Neural-network predictions for known or invented materials:

At the ML-DFT (r2SCAN) level, amorphous Ga71Ta29 oxide (remark: a learned potential made the glass) shows a predicted bandgap with tail states of 3.64 eV.